# Machine-learning estimates for materials that may not exist (not first-principles results)

When the (01-15) surface of Sc4Pd3Ag in No. 166 is calculated with ML-r2SCAN meta-GGA, the surface energy is 1.35 J/m².
We ran ML-r2SCAN+rVV10 on amorphous K0.73Sr0.27O0.635 (remark: a learned potential made the glass) and found that its formation energy is -1.76 eV/atom.
When Tl2AgYCl8 in No. 8 is calculated with ML-r2SCAN+U, the hole mass is 2.47 m_e.
We ran ML-r2SCAN meta-GGA on ErAgGe2 in No. 71 and found that its plasma frequency is 3.79 eV.
We ran ML-HSE06 hybrid DFT on Ca9Sc2Co3WN13 in No. 82 and found that its electronic permittivity is 6.32.
We ran ML-r2SCAN meta-GGA on NaPa(AsO4)2 in No. 12 and found that its hole mass is 3.22 m_e.
When Mg3BeS4 in P1 is calculated with ML-r2SCANh, the electronic permittivity is 3.99.
When a sodium antisite on the francium site (NaFr) in FrNaCdS2 in No. 119 is calculated with ML-HSE06 hybrid DFT (remark: further charges may be stable), the transition level above valence band (+1/0) is 0.18 eV.